A fitted model's guesses for materials that may not exist

Calculations on a zirconium ditelluride contact to gallium telluride monolayer with ML-r2SCAN+rVV10 yield an ideal work of separation (unrelaxed) of 0.24 J/m².